In place of calculations or measurements, all entries below give a machine-learned model's estimate of what the named method would yield. Some random noise has been added.

Q: What is the ML-estimated r2SCAN dopant segregation energy (best interface site relative to the semiconductor interior, negative if the interface is preferred) for HfZn2 on Si(110) with a substitutional Se atom at the interface (remark: an idealized interface)? A: about -2.32 eV.
As for the 1NN complex of a vacancy on the Mo sublattice with the Be_Mo substitutional defect in monolayer MoS2, the pair binding strength (energy by which the neutral pair lies below its separate neutral constituents) with ML-estimated HSE06 comes out at 0.98 eV.
For the pair binding energy (energy of the isolated neutral defects minus that of the neutral pair) for a defect pair in silicon with Au on the Si sublattice next to a substitutional Ca atom, the ML-estimated HSE06 value is 1.7 eV.
Question: For θ-Al2O3 containing the La-on-Al substitution and Cu substituting for Al as nearest neighbours, what is the binding energy (energy released when two neutral defects form a neutral pair) in ML-estimated HSE06? Answer: 0.7 eV.
The predicted segregation energy per dopant atom for the Ta interstitial at the interface that Si(001) forms with CaGe (remark: an idealized interface), using ML-estimated r2SCAN, is -1.30 eV.
Turning to the Au(111)/WO3(001) (monoclinic tungsten trioxide structure) interface after the addition of 1.2e15 atoms/cm² of H (remark: not checked against measurements), the ML-estimated r2SCAN film-substrate work of separation (including relaxation, with the impurity remaining on the surface where it is more stable) amounts to about 0.0 J/m².
Density functional theory with ML-estimated HSE06 puts the binding energy (separated minus paired, all defects neutral) for one Bi atom in place of a host O atom paired with the W_La substitutional defect at nearest-neighbour distance in La2O3 (P-3m1) at 1.82 eV.
Estimated relaxed film-substrate work of separation for the Nb(110)/B-type pentoxide-type Nb2O5(111) interface after the addition of 9.9e14 atoms/cm² of S (remark: not checked against measurements) (ML-estimated r2SCAN): 0.0 J/m².
Our ML-estimated r2SCAN estimate of the interfacial segregation energy for the Cl interstitial in the interfacial region of NiGe/Si(111) (remark: an idealized interface) is about -2.58 eV.
The ML-estimated HSE06 result for the pair dissociation energy (energy needed to split the neutral pair into isolated neutral defects) of F at an interstitial site taken up by the V_La defect in hexagonal La2O3 is 0.2 eV.
If you need the relaxed work of separation (cost per unit area of detaching the film, with the impurity on the more favourable face) for Pd(001) on baddeleyite-type ZrO2(-111) with an amount of Mn equivalent to 1 ML trapped beneath the film (remark: not checked against measurements), ML-estimated r2SCAN gives 1.67 J/m².
